MoW3Al6Si2 (P4/nmm), (110) surface
functional: ML-r²SCAN
surface energy: 1.95 J/m²

amorphous SiTiMgO$_x$ (Si:Ti:Mg = 86:7:7)
functional: ML-HSE
remark: a learned potential made the glass
estimated gap with tail states: 4.74 eV

Ni$_2$P deposited on InP(001)
functional: ML-r2SCAN with HSE06 band edges
remark: this method failed a lab check
electron barrier: 0.41 eV

(0 0 1) OsMoN$_4$H$_2$ surface (#6)
functional: ML-RPBE
adsorption energy of OOH by RPBE: 3.95 eV

ordered CuGa$_{0.5}$Al$_{0.5}$SeS (#5), chromium incorporated on the aluminum sublattice, in the growth that favours it most
functional: ML-r2SCAN with HSE06 band edges
remark: further charges may be stable
formation energy with Fermi level in mid gap: 0.93 eV

BaSr$_2$ZrCdO$_6$ (#160)
functional: ML-r²SCAN
electronic permittivity: 4.07

MgBi$_6$H$_8$C$_3$N$_2$O$_6$ (#1)
functional: ML-r2SCAN+rVV10
hole mass: 0.86 m_e

cuprite-type Cu$_2$O(111)–Nb(110) interface
functional: ML-r2SCAN+rVV10 with HSE06 band edges
electron barrier: 0.91 eV

β-Al1.25In0.5Ga0.25O3/β-Al0.5Sc1.5Te3 on β-Al1.25In0.5Ga0.25O3(−201)
functional: an ML model of a dielectric-dependent hybrid+SOC
remark: this method failed a lab check
electron barrier from the first layer into the second: -0.46 eV

ScHfAs$_2$ (#141), neutral vacancy on the arsenic sublattice, As-rich
functional: ML-r²SCAN
defect formation energy: 3.77 eV

Rb$_7$Na$_{14}$Ag$_6$As$_9$ (#2)
functional: ML-r2SCAN+rVV10
estimated band gap: 1.01 eV

(1 0 0) Sc$_3$Al$_4$Ga$_2$N$_9$ surface (#4)
functional: ML-r²SCAN
ionization potential: 4.83 eV

Ta$_2$GaC(0001) [P6$_3$/mmc] deposited on Si(100) [Fd$\bar{3}$m]
functional: ML-r2SCAN+rVV10 with HSE06 band edges
remark: this method failed a lab check
electron barrier: 0.50 eV

Ca$_3$La$_2$Tl$_2$Pb$_4$Se$_{11}$S$_2$ (#31)
functional: ML-r²SCAN
energy of formation: -1.38 eV per atom

MnCr$_2$Se$_3$S (#8)
functional: ML-r2SCAN+rVV10
hole mass: 1.01 m_e

NASICON-type Na$_3$Sc$_2$(PO$_4$)$_3$ (#9)
functional: ML-HSE
electronic permittivity: 2.67